Formula	Space group	Case	Method	Remark	Trap level Et − Ev (1+/0) [eV]
Bi2Se2S	R-3m	Se vacancy	ML-hybrid DFT (HSE06)	further charges may be stable	0.8